Rough figures, taken from calculations and perturbed at random

{"formula": "monoclinic HfO2", "sg": "P21/c", "case": "Ba on Hf's site next to W on Hf's site", "xc": "approximate HSE06", "remark": "some electrons of Ba_Hf–W_Hf(-3) may be the host's own", "ε(-2/-3) − Ev [eV]": 5.4}
{"formula": "α-alumina", "sg": "R-3c", "case": "substitutional Ga impurity at the Al site complexed with a H interstitial defect", "xc": "approximate HSE06", "remark": "some electrons of Ga_Al–H_i(-2) may be the host's own; Ga_Al–H_i(-3) has rearranged away from the named sites; some electrons of Ga_Al–H_i(-3) may be the host's own", "ε(-2/-3) − Ev [eV]": 8.25}
{"formula": "beta-silicon nitride", "sg": "P6_3/m", "case": "substitutional Ge impurity at the Si site complexed with a substitutional Ge impurity at the Si site", "xc": "approximate HSE06", "ε(0/-2) − Ev [eV]": 4.82}
{"formula": "HfSiO4", "sg": "I41/amd", "case": "vacancy of O next to a vacancy of O", "xc": "approximate HSE06", "ε(+1/0) − Ev [eV]": 4.03}
{"formula": "anatase (titanium dioxide)", "case": "substitutional Y impurity at the Ti site", "xc": "approximate HSE06", "remark": "the host may rearrange around Y_Ti(+1)", "ε(+1/0) − Ev [eV]": 0.43}
{"formula": "rhombohedral lanthanum aluminate", "sg": "R-3c", "case": "substitutional N impurity at the O site complexed with a substitutional N impurity at the O site", "xc": "approximate HSE06", "ε(+4/+3) − Ev [eV]": 1.46}
{"formula": "diamond cubic silicon", "sg": "Fd-3m", "case": "Sb on a lattice site complexed with a Cl interstitial defect", "xc": "approximate HSE06", "remark": "Sb_Si–Cl_i(+2) is lower with its parts further apart", "ε(+2/0) − Ev [eV]": 0.62}
{"formula": "h-boron nitride", "case": "substitutional Mg impurity at the B site complexed with a N antisite on the B site", "xc": "approximate HSE06", "ε(+1/0) − Ev [eV]": 2.36}